# Estimates from a network trained on simulations for real and hypothetical materials

[ML-DD-r2SCANH with spin-orbit coupling] Cd3(TeO3)2Br2 in C2/m: DD-r²SCANH Eg(min. direct) − Eg(fundamental) = 0.066 eV
[ML-r2SCAN] cubic Fe4Ga3TaY6Zn4 in F-43m: interband imaginary permittivity ε″ at 1.5 eV = 26.5